# Output of a DFT surrogate

When RuAl(110) on N-ended TaN(10−12) (tungsten carbide structure) is calculated with ML-r2SCAN+rVV10 (remark: this method failed a lab check), the interfacial cleavage energy is 2.80 J m⁻².

When Nb0.42P0.38Zr0.2O2.4 glass is calculated with ML-r2SCAN+rVV10 (remark: a learned potential made the glass), the gravimetric density is 3.77 g/cm^3.

We ran an ML model of a dielectric-dependent hybrid with spin–orbit coupling on a La0.5Bi0.5Al0.75In0.25O3/Ag0.5K0.5SbO3 heterostructure grown on PrScO3(001) (remark: this method failed a lab check) and found that its CBO (second layer − the first layer) is -2.91 eV.

When RbKSn2O3 (P2_13) is calculated with ML-r2SCAN, the shear modulus μ is 16.0 GPa.

When amorphous Ni64Co26Si10 is calculated with ML-r2SCAN (remark: a learned potential made the glass; the modulus is about 15% above a fully relaxed glass's), the Young's modulus of elasticity is 136 GPa.

We ran ML-r2SCAN+rVV10 on Pnma Cd2GeAs4(001) on Pm-3m BaSnO3(100) (remark: this method failed a lab check) and found that its work of separation (WoS) is 0.82 J m⁻².

When Co0.3Y0.15Si0.32B0.23 glass is calculated with ML-r2SCAN (remark: a learned potential made the glass), the formation energy relative to the pure elements is -0.34 eV per atom.

We ran ML-r2SCAN+U on Cu7MgW8O32 (C2) and found that its bulk modulus B_0 is 139 GPa.

We ran ML-r2SCAN on the Ru impurity in Mo at T = 550 K and found that its Gibbs free energy of grain boundary segregation is -0.96 eV.

When the (101) surface of C5H6As3NaO7 (P21/m) (from the bulk band edges) is calculated with ML-r2SCAN+rVV10, the ionization energy is 6.33 eV.

We ran ML-r2SCAN+U on FeY2O4 (I41/amd) (at 300 K) and found that its isotope-pure lattice thermal conductivity (LTC) is 6.3 W/(m K).

We ran ML-r2SCAN on Ga3PSe3 (Pmn2_1) and found that its estimated E_gap is 1.02 eV.

We ran ML-r2SCAN on Li3Mo9C3O4 (Cmmm) and found that its estimated E_gap is 0.00 eV.

We ran ML-r2SCAN+rVV10 on Ta6NbAlIn2Ga (P3m1) and found that its estimated E_gap is 0.00 eV.

When Mg3CuZn2 (Cmmm) is calculated with ML-r2SCAN (remark: without LO-TO splitting), the maximum zone-center phonon frequency (no LO-TO splitting) is 278 1/cm.

We ran ML-r2SCAN on Pt7Cu on AlN(000-1) and found that its specific interfacial energy is 1.44 J m⁻².

We ran ML-r2SCAN+rVV10 with HSE06 band edges on calcium replacing barium in BaB2S4 (P2_1/c) (in the growth that favours it most) (remark: further charges may be stable) and found that its E_form (E_F at midgap) is 0.17 eV.

We ran an ML model of the study of adsorption in HSE06 (starting from r2SCAN's structures) on the (010) surface of TmSnGe (Cmcm) and found that its DFT-HSE06 adsorption energy of atomic carbon is 3.01 eV.

When oxygen replacing sulfur in BaAg4SnHgS6 (I-4) (in the growth that favours it most) is calculated with ML-r2SCAN with HSE06 band edges (remark: further charges may be stable), the E_form (E_F at midgap) is 1.00 eV.

When a stack of two MoO3 monolayers is calculated with ML-r2SCAN+rVV10 (remark: this method failed a lab check), the reversible work of separation per unit interface area is 0.381 J m⁻².

When NaCu3HfSnO6 (C2) (at 300 K) is calculated with ML-r2SCAN, the isotope-pure lattice thermal conductivity (LTC) is 8.3 W/(m K).

When VGa4(3 0 1) (I4/m) is calculated with ML-r2SCAN, the work function is 4.25 eV.

When V(110)/BN(0001) (layered boron nitride structure) is calculated with ML-r2SCAN+rVV10 with HSE06 band edges, the n-type barrier height is 2.65 eV.

When SrBi2O6 (P-31m) is calculated with ML-HSE06, on the structure from r2SCAN, the ion-clamped dielectric constant from the HSE06 hybrid functional is 3.79.